Machine-learning estimates for real and hypothetical materials.

Compound  Symmetry  Method  Shear modulus G [GPa]
rhombohedral In₂Sn₁₂BiAs₁₅  R3m, #160  ML-r2SCAN+rVV10  19.4
triclinic C₁₀H₁₀N₂O₄  P1̄, #2  ML-r2SCAN+rVV10  6.7